formula; symmetry; system; functional; remark; result
Sc3Zr5N8; R-3m; neutral N vacancy; ML-r2SCAN; -; vacancy-induced change in total magnetic moment -0.001 μ_B
GaNi₃; P6₃/mmc, hexagonal; -; ML-r2SCAN; -; elastic constant C33 355 GPa
VMgPdO₆; P4₂nm, tetragonal; -; ML-r2SCAN; -; average sound speed v_avg 4.21 km/s
BWN₃; R3c, rhombohedral; absolute temperature 300 K; ML-r2SCAN; -; phonon thermal conductivity for a grain size of 100 nm 15.0 W m-1 K-1
Sr2Si; Fm-3m; -; ML-r2SCAN+rVV10; -; Poisson's ratio 0.238
SrMgPd; P4/nmm; -; ML-r2SCAN; -; Debye temperature θD 227 K
Ni₂GdLaSr₂Te₂O₁₂; P2₁, monoclinic; -; ML-r2SCAN+U; -; estimated lowest direct bandgap 1.78 eV
FeThSi (001) surface; Pnma, orthorhombic; -; ML-r2SCAN; -; average surface stress (fxx + fyy)/2 (positive in tension) 1.60 N/m
Rh3ZnSn2; Pmc21; -; ML-r2SCAN; -; reflectance (λ = 550 nm) 50.1 %
InNi₅Eu; R-3m, rhombohedral; -; ML-r2SCAN; -; density of states at the Fermi level 1.05 per eV per atom
Pr2IBr5; P1; -; ML-r2SCAN; 4f moments left out; magnetic moment per atom 0.000 μB/atom
amorphous Si64La36 oxynitride with 50% N; -; -; ML-r2SCAN+rVV10; a learned potential made the glass; mean cation coordination number 5.07